Estimates for ideal, clean interfaces

cubic NiAl(111)/cubic GaAs(111)B; ML-r²SCAN+rVV10 (remark: this method failed a lab check: work of separation); ideal work of separation 2.6 J/m2
cubic ZnS(110)/orthorhombic SiS2(010); ML-r²SCAN+rVV10; ideal work of separation 0.2 J/m2
cubic V3Sb(110)/cubic CsBr(110); ML-r²SCAN+rVV10 (remark: this method failed a lab check: work of separation); ideal work of separation 0.7 J/m2
cubic YB12(100)/spinel MgIn2S4(100); ML-r²SCAN+rVV10 (remark: this method failed a lab check: work of separation); ideal work of separation 1.3 J/m2
hexagonal Nb3Se4(10-10)/cubic Ge(111); ML-r²SCAN+rVV10 (remark: this method failed a lab check: work of separation); ideal work of separation 1.4 J/m2
hexagonal MoC(11-20)/cubic BaMoO3(111); ML-r²SCAN+rVV10; ideal work of separation 3.9 J/m2
fcc Ac(110)/PbFCl-type BaHCl(001); ML-r²SCAN+rVV10 (remark: this method failed a lab check: work of separation); ideal work of separation 0.3 J/m2
rhombohedral NiS(11-20)/tetragonal AgLaOS(001); ML-r²SCAN+rVV10 (remark: this method failed a lab check: work of separation); ideal work of separation 1 J/m2
cubic TiW(110) [bcc (110)]/rhombohedral Ba2PCl(10-14); ML-r²SCAN+rVV10 (remark: this method failed a lab check: work of separation); ideal work of separation 1.7 J/m2
orthorhombic Ir3Si4(100)/trigonal TiS2(0001); ML-r²SCAN+rVV10 (remark: this method failed a lab check: work of separation); ideal work of separation 1.2 J/m2
orthorhombic Co2Si(100)/orthorhombic ScGe2(021); ML-r²SCAN+rVV10; ideal work of separation 3.9 J/m2
Fd-3m LiGa(111) on Pm-3n Nb3Au(100); ML-r²SCAN+rVV10; ideal work of separation 2.3 J/m2
cubic Si(110)/hexagonal ZnO(11-20); ML-r²SCAN+rVV10; ideal work of separation 2.3 J/m2
tetragonal BaNb4O6(001)/B2 PrMg(100); ML-r²SCAN+rVV10; ideal work of separation 2.4 J/m2
tetragonal BaS3(001)/cubic CdTe(110); ML-r²SCAN+rVV10; ideal work of separation 0.4 J/m2
thortveitite-type Sc2Si2O7(110)/Y(0001) interface; ML-r²SCAN+rVV10 (remark: this method failed a lab check: a work of adhesion's change between two substrates); ideal work of separation 1.6 J/m2
CsCl-type TbZn(110)/cubic BAs(110); ML-r²SCAN+rVV10 (remark: this method failed a lab check: work of separation); ideal work of separation 2.4 J/m2
SiO2(0001) (quartz type)/Na(110) interface; ML-r²SCAN+rVV10 (remark: this method failed a lab check: a work of adhesion's change between two substrates); ideal work of separation 0.4 J/m2
L10 MnPt(101)/rhombohedral ZnPtF6(01-12); ML-r²SCAN+rVV10 (remark: this method failed a lab check: work of separation); ideal work of separation 1.9 J/m2
trigonal Ni2In3(01-11)/tetragonal AuI(001); ML-r²SCAN+rVV10 (remark: this method failed a lab check: work of separation); ideal work of separation 0.4 J/m2
P63/mmc ZrNi3(0001) on P63/mmc Nb4AlC3(0001); ML-r²SCAN+rVV10; ideal work of separation 4.5 J/m2
bcc V(111)/cubic PbS(100); ML-r²SCAN+rVV10 (remark: this method failed a lab check: work of separation); ideal work of separation 2.9 J/m2
Cmcm ScSi(001) on Pm-3m FeCo(110); ML-r²SCAN+rVV10; ideal work of separation 3.1 J/m2
hexagonal Nb3Te4(10-10)/orthorhombic PdSi(011); ML-r²SCAN+rVV10; ideal work of separation 1.5 J/m2
cubic antiperovskite Ca3PN(100)/cubic BaF2(110); ML-r²SCAN+rVV10; ideal work of separation 0.9 J/m2
cubic YPt3(110)/cubic ZnAl2O4(110); ML-r²SCAN+rVV10 (remark: this method failed a lab check: work of separation); ideal work of separation 2 J/m2
Cmcm FeAl6(100) on I4/mmm TaNi2(001); ML-r²SCAN+rVV10; ideal work of separation 4.2 J/m2
P-3m1 BaMg2P2(10-11) on Pm-3m CsPbBr3(100); ML-r²SCAN+rVV10; ideal work of separation 0.7 J/m2
trigonal Sc2C(0001)/tetragonal Ta2Ni(211); ML-r²SCAN+rVV10; ideal work of separation 3.3 J/m2
Pm-3m LaZn(110) on P63/mmc Dy(10-11); ML-r²SCAN+rVV10; ideal work of separation 1.9 J/m2
hexagonal WN(10-12)/cubic CsF(100); ML-r²SCAN+rVV10 (remark: this method failed a lab check: work of separation); ideal work of separation 1 J/m2
rhombohedral Sb(0001)/rhombohedral As(0001); ML-r²SCAN+rVV10; ideal work of separation 0.3 J/m2